Surrogate-model predictions

Compound	Theory	Remark	Interfacial work of separation [J/m2]
MoO₂(101) (P4₂/mnm) with a TiSi₂(010) (Fddd) overlayer	surrogate r2SCAN+rVV10	-	2.37
Pm-3m VTc(110) on Cmcm NiB(111)	surrogate r2SCAN+rVV10	-	4.96
zircon-structured HfSiO₄(100)/Ir(001) interface	surrogate r2SCAN+rVV10	this method failed a lab check: a work of adhesion's change between two substrates	1.12
Zr₂Ni(211) (I4/mcm) with a Mg(101̄0) (P6₃/mmc) overlayer	surrogate r2SCAN+rVV10	-	2.22
RbPrSe₂(101̄1) (R3̄m) with a LaOBr(001) (P4/nmm) overlayer	surrogate r2SCAN+rVV10	-	0.2
Rb₂PtS₂(013) (Immm) with a Cu(100) (Fm3̄m) overlayer	surrogate r2SCAN+rVV10	this method failed a lab check: work of separation	1.23
ZrNi₃(101̄1) (P6₃/mmc) with a Ni(111) (Fm3̄m) overlayer	surrogate r2SCAN+rVV10	-	4.12
Sb₂Te₃(0001) (R3̄m) with a TiRu(100) (Pm3̄m) overlayer	surrogate r2SCAN+rVV10	this method failed a lab check: work of separation	2.53
Mo₃Ge(100) (Pm3̄n) with a Ta₅Ge₃(110) (I4/mcm) overlayer	surrogate r2SCAN+rVV10	-	4.72
P63/mmc Cr2AlC(0001) on P63/mmc Li3As(10-10)	surrogate r2SCAN+rVV10	this method failed a lab check: work of separation	1.74
B₆As(101̄1) (R3̄m) with a CoSi(110) (P2₁3) overlayer	surrogate r2SCAN+rVV10	this method failed a lab check: work of separation	2.66
Cmce CoGe2(110) on I-42d CuGaSe2(110)	surrogate r2SCAN+rVV10	this method failed a lab check: work of separation	1.09
Cmcm BaPd(010) on P63/mmc Pt2Si3(0001)	surrogate r2SCAN+rVV10	-	1.67
I-42d AgAlTe2(110) on I-43d Th3P4(110)	surrogate r2SCAN+rVV10	-	1.08
TiW(111) (Fd3̄m) [bcc (111)] with a CoSi₂(111) (Fm3̄m) overlayer	surrogate r2SCAN+rVV10	-	4.5
Fm-3m LaBi(100) on Fm-3m Co2FeAl(111)	surrogate r2SCAN+rVV10	-	2.29
P63/mmc Ho(10-10) on Pnma Pt2Ge3(001)	surrogate r2SCAN+rVV10	-	3.59
Cs₂PbCl₆(110) (Fm3̄m) with a RbDyO₂(101̄4) (R3̄m) overlayer	surrogate r2SCAN+rVV10	-	0.65
ThP(100) (Fm3̄m) with an Ir(100) (Fm3̄m) overlayer	surrogate r2SCAN+rVV10	-	4.09
RbO(011) (Immm) with a ZnTe(110) (F4̄3m) overlayer	surrogate r2SCAN+rVV10	-	0.2
CaMoO₄(112) (I4₁/a) with a FeAl₆(111) (Cmcm) overlayer	surrogate r2SCAN+rVV10	this method failed a lab check: work of separation	1.12
C2/c Cu6Sn5(110) on R-3m Ca2AsI(10-11)	surrogate r2SCAN+rVV10	this method failed a lab check: work of separation	0.93
Hf₃Al₃C₅(0001) (P6₃/mmc) with a MoSi₂(001) (I4/mmm) overlayer	surrogate r2SCAN+rVV10	-	2.94
ZnO₂H₂(010) (P2₁2₁2₁) with a Mn₂Au(110) (I4/mmm) overlayer	surrogate r2SCAN+rVV10	this method failed a lab check: work of separation	1.42